Estimates, from a fitted model

# ML-estimated total thermal conductivity [W/m·K]; ML-estimated melting point [kelvin]; ML-estimated atomic volume Ω [Å³]
LiCdSb is 3.1 966 24.1
Zr1.12Ir0.98Sb0.891Tl0.009 is 8 2128 20.4
cubic perovskite cesium trifluorozincate is 2.8 1045 15.60
TmNiAs0.97P0.03 is 4.9 1757 17.44
CaCd3P4Sn is 1.6 1181 23.0
SrS2O5 is 2.0 800 15.26
ZnSnPN is 6.0 1210 17.64
Ca0.75Eu0.25O is 5.1 2424 14.73